Predictions of a model fitted to DFT for possibly hypothetical materials (not first-principles results)

According to ML-r2SCAN and HSE06, Pm3MnAlS7 in I41/acd has a frequency of the most intense IR-active phonon of 235 cm⁻¹.
At the ML-r2SCAN+rVV10 shifted to the HSE06 gap level, Ag₂BaCaTe₆Y₂ in P4/mmm shows an α_dir(589 nm) of 2.6 per μm.
According to ML-r2SCAN shifted to the HSE06 gap, Li₄S₈Zr₃ in R3̄m has a predicted offset of the absorption onset above the band gap of 0.290 eV.
At the ML-hybrid DFT (HSE06) level, the (100) surface of IrSiTe in P21/c (from the bulk band edges) shows an EA of 4.04 eV.